Compound	Theory	Remark	Work of adhesion W_ad for rigid separation [J/m²]
crystalline MoC on amorphous ZrO2 with 2 O/nm² between them	ML-DFT (r2SCAN)	a learned potential made the glass	3.08
La3Bi on amorphous SiO2	ML-DFT (r2SCAN)	a learned potential made the glass	2.36
largely disordered Pt3Zr on amorphous HfSiO4	ML-DFT (r2SCAN)	a learned potential made the glass	2.19
HfNi/amorphous HfO₂, interfacial oxygen 7 nm⁻²	ML-DFT (r2SCAN)	a learned potential made the glass	3.94